Surrogate-model predictions for known or invented materials:

According to ML-hybrid DFT (HSE06), monoclinic NaGaBi$_{2}$Cl$_{6}$ in P2$_{1}$ has an estimated E$_{g}$^SOC of 2.43 eV. According to ML-DFT (r2SCAN), tetragonal RhCrIn$_{4}$ in I4/mcm has a perceptual lightness L* of 77.6. According to ML-r2SCAN+rVV10, ScGa7Se20 in Cm has a Young's modulus of elasticity of 34.3 GPa. According to ML-DFT (r2SCAN), tetragonal Pt$_{2}$Fe$_{2}$Bi in I4/mmm has an ε″ (interband, 2 eV) of 24.3. According to ML-DFT (r2SCAN), tetragonal Ca$_{2}$Al$_{4}$BPt$_{6}$Rh$_{2}$Au in P4mm has an ε″ (interband, 2 eV) of 19.9. At the ML-DFT (r2SCAN) level, NaTlCrO4 in P21/m shows a splitting between the lowest CB and the next like-spin CB of 0.01 eV. According to ML-r2SCAN+U, CrGe2O6 in P42/mnm has a splitting between the lowest CB and the next like-spin CB of 0.01 eV. According to ML-r2SCAN shifted to the HSE06 gap, orthorhombic NbOF$_{3}$ (niobium oxytrifluoride) in P2$_{1}$2$_{1}$2$_{1}$ has a refractive index n (λ = 589 nm) of 1.82.